GeSbTe glass (atomic ratio Ge:Sb:Te = 21:14:65)
functional: ML-r2SCAN+rVV10
remark: a learned potential made the glass
material density: 5.63 g/cm3

amorphous Al0.52Si0.19Mg0.17Zn0.12Ox
functional: ML-r2SCAN+rVV10
remark: a learned potential made the glass
material density: 3.18 g/cm3

amorphous SiHfTiOx (Si:Hf:Ti = 47:38:15)
functional: ML-r2SCAN+rVV10
remark: a learned potential made the glass
material density: 4.99 g/cm3

amorphous Te0.59Se0.18In0.16Ge0.07
functional: ML-r2SCAN+rVV10
remark: a learned potential made the glass
material density: 5.55 g/cm3